# Approximate values from a learned model

When a neutral Sb vacancy in NiSb2 (Pa-3) (Sb-rich) is calculated with ML-r2SCAN, the formation enthalpy is 2.0 eV.

We ran ML-r2SCAN on a neutral O vacancy defect (VO) in Tm<sub>2</sub>Si<sub>2</sub>O<sub>7</sub> (P-1) (O-rich growth conditions) and found that its formation enthalpy is 5.7 eV.

We ran ML-r2SCAN on a neutral N vacancy defect (VN) in SrHfN<sub>2</sub> (P6<sub>3</sub>/mmc) (N-rich growth conditions) and found that its formation enthalpy is 2.9 eV.

We ran ML-r2SCAN on a neutral Ga vacancy in MnPd6Ga2 (C2/m) (Ga-rich) and found that its formation enthalpy is 2.5 eV.

We ran ML-r²SCAN+U on a neutral Sb vacancy in InZrSbO6 (P21) (Sb-rich) and found that its formation enthalpy is 11.8 eV.

When a neutral C vacancy defect (Va<sub>C</sub>) in V<sub>5</sub>Co<sub>3</sub>C<sub>4</sub> (P3m1) (C-rich growth conditions) is calculated with ML-r2SCAN, the formation enthalpy is 0.9 eV.

When a neutral Ge vacancy defect (VGe) in La<sub>3</sub>Eu<sub>2</sub>Ge<sub>5</sub>P<sub>5</sub>Ru<sub>10</sub> (R-3m) (Ge-rich growth conditions) is calculated with ML-r2SCAN, the formation enthalpy is 2.7 eV.

We ran ML-r2SCAN on a neutral Co vacancy defect (VCo) in La<sub>2</sub>CoFe (Fm-3m) (Co-rich growth conditions) and found that its formation enthalpy is -0.1 eV.

When a neutral F vacancy defect (VF) in NbTeF<sub>2</sub> (Cmcm) (F-rich growth conditions) is calculated with ML-r2SCAN, the formation enthalpy is 5.1 eV.

When a neutral vanadium vacancy defect (Va<sub>V</sub>) in Ti<sub>3</sub>Ta<sub>2</sub>V<sub>4</sub>WO<sub>20</sub> (Cmm2) (V-rich growth conditions) is calculated with ML-r²SCAN+U, the formation enthalpy is 5.0 eV.

When a neutral O vacancy defect (VO) in TmSc<sub>3</sub>O<sub>6</sub> (P2<sub>1</sub>/m) (O-rich growth conditions) is calculated with ML-r²SCAN+U, the formation enthalpy is 6.4 eV.

When a neutral La vacancy defect (VLa) in La<sub>2</sub>AuGa<sub>3</sub> (Pmm2) (La-rich growth conditions) is calculated with ML-r2SCAN, the formation enthalpy is 3.9 eV.

We ran ML-r2SCAN on a neutral Al vacancy defect (VAl) in Y<sub>4</sub>IrAl (F-43m) (Al-rich growth conditions) and found that its formation enthalpy is 2.3 eV.

We ran ML-r2SCAN on a neutral Ti vacancy in HfTiO4 (I41/a) (Ti-rich) and found that its formation enthalpy is 14.4 eV.

We ran ML-r2SCAN on a neutral Ga vacancy defect (Va<sub>Ga</sub>) in V<sub>5</sub>RhGa<sub>2</sub> (P-4m2) (Ga-rich growth conditions) and found that its formation enthalpy is 3.6 eV.

We ran ML-r²SCAN+rVV10 on a neutral O vacancy defect (VO) in beta-SrGe(PO<sub>4</sub>)<sub>2</sub> (O-rich growth conditions) and found that its formation enthalpy is 4.4 eV.

We ran ML-r2SCAN on a neutral N vacancy defect (Va<sub>N</sub>) in Ti<sub>3</sub>VN<sub>4</sub> (Pm-3m) (N-rich growth conditions) and found that its formation enthalpy is 2.9 eV.

We ran ML-r2SCAN on a neutral vacancy (VRu) in Ru (Im-3m) (Ru-rich growth conditions) and found that its formation enthalpy is 2.4 eV.

We ran ML-r²SCAN+rVV10 on a neutral Te vacancy defect (VTe) in Si<sub>4</sub>Te<sub>5</sub>Se<sub>3</sub> (I-4c2) (Te-rich growth conditions) and found that its formation enthalpy is 1.2 eV.

When a neutral vanadium monovacancy in VCrMo5C5 (I4/mmm) (V-rich) is calculated with ML-r2SCAN, the formation enthalpy is 3.0 eV.

When a neutral Hf vacancy defect (VHf) in Sr<sub>3</sub>Hf<sub>12</sub>Bi<sub>4</sub>Pt<sub>2</sub> (F-43m) (Hf-rich growth conditions) is calculated with ML-r2SCAN, the formation enthalpy is 0.6 eV.

When a neutral La vacancy defect (VLa) in La<sub>11</sub>Y<sub>5</sub>O<sub>24</sub> (C2) (La-rich growth conditions) is calculated with ML-r2SCAN, the formation enthalpy is 12.5 eV.

When a neutral Te vacancy defect (VTe) in MgAl<sub>2</sub>Te<sub>4</sub> (R-3m) (Te-rich growth conditions) is calculated with ML-r2SCAN, the formation enthalpy is 2.1 eV.

We ran ML-r2SCAN on a neutral N vacancy defect (VN) in Hf<sub>4</sub>ScN<sub>5</sub> (I4/m) (N-rich growth conditions) and found that its formation enthalpy is 3.8 eV.